# Approximate values from a learned model for known or invented materials

ML-r2SCAN+rVV10 run on Si0.53Ba0.31B0.16OxNy glass (N/(N+O) = 0.29) (remark: a learned potential made the glass) finished: formation energy = -2.48 eV/atom
ML-HSEsol run on Rb3TaSe4 in I-43m finished: electronic permittivity = 3.74